Machine-learning estimates, not calculations

With ML-estimated HSE06, we obtain for the Al–N complex (Al_Hf–N_i) in monoclinic hafnium oxide an E_b for neutral defects (positive means attraction) of 3.05 eV.